# Output of a DFT surrogate for materials that may not exist (not simulated directly)

Sc6Pt2SbTe3 (C2/m); ML-r2SCAN meta-GGA; intraband plasma frequency 2.14 eV
Te15Ir3Pt4Au8 (R3, #146); ML-r2SCAN meta-GGA; intraband plasma frequency 2.21 eV
ordered ZrAs0.5P0.5 (Pnnm, #58); ML-r2SCAN meta-GGA; intraband plasma frequency 2.77 eV
CaIn2YFe (P4/mmm, #123); ML-r2SCAN meta-GGA; intraband plasma frequency 2.68 eV
Ti10P2RhS16 (C2/m, #12); ML-r2SCAN meta-GGA; intraband plasma frequency 1.92 eV
CaIrZn (Imma, #74); ML-r2SCAN meta-GGA; intraband plasma frequency 4.11 eV
K3LiHf2Re2O12 (Fm-3m, #225); an ML model of a sum over the Fermi surface (r2SCAN on LDA's structure, without spin-orbit coupling); mean plasma energy ħω_p 2.11 eV
ScZr5Al2 (Cm, #8); ML-r2SCAN meta-GGA; intraband plasma frequency 2.33 eV
Sc3RhSi3 (C2/m, #12); ML-r2SCAN meta-GGA; intraband plasma frequency 2.35 eV
Nb8PdGe2Sb4 (I-42m); ML-r2SCAN meta-GGA; intraband plasma frequency 2.59 eV
Y3Ir2Ga (P4/mmm, #123); ML-r2SCAN meta-GGA; intraband plasma frequency 4.38 eV
La4Ge6B2P3Rh14 (I-4, #82); ML-r2SCAN meta-GGA; intraband plasma frequency 2.26 eV
Cu7Al2 (R-3m, #166); ML-r2SCAN meta-GGA; intraband plasma frequency 8.21 eV
Hf2Fe3 (I4/mmm, #139); ML-r2SCAN meta-GGA; intraband plasma frequency 4.05 eV
Zr3N2Se2 (P63/mmc); ML-r2SCAN meta-GGA; intraband plasma frequency 2.21 eV
Ba2CaPt7Si2 (R-3m, #166); ML-r2SCAN meta-GGA; intraband plasma frequency 3.70 eV